{"compound": "Pb(N3)Cl", "space_group": "P21/m", "system": "(010) surface, from the bulk band edges", "method": "ML-DFT-HSE06", "ionization energy [eV]": 7.15}
{"compound": "C₁₂H₈Ti₂N₄O₁₄", "space_group": "C2/c, #15", "method": "ML-r2SCAN+rVV10", "effective mass of holes [m_0]": 5.9}
{"compound": "Cs₂SrTe₂", "space_group": "Ibam, #72", "method": "ML-DFT-r2SCAN", "bulk modulus B0 [GPa]": 12.9}
{"compound": "SnSr", "space_group": "I4₁/amd, #141", "method": "ML-DFT-r2SCAN", "unscreened plasma frequency [eV]": 2.29}